Machine-learning estimates, not calculations

When Pbam Y4C5(100) on P63/mmc Ru(10-11) is calculated with ML-predicted r²SCAN+rVV10, the ideal work of separation (W$_{sep}$) is 2.43 J m-2.